Surrogate-model predictions for possibly hypothetical materials (not simulated directly).

We ran ML-DFT-r2SCAN on a (131)-oriented surface of orthorhombic lanthanum iron cobalt germanide (La2Fe3CoGe4) (#21) and found that its specific surface energy is 1.14 J m⁻².
We ran ML-r²SCAN+rVV10 on a (321)-oriented surface of cubic intermetallic DyHf7 (#229) and found that its specific surface energy is 1.91 J m⁻².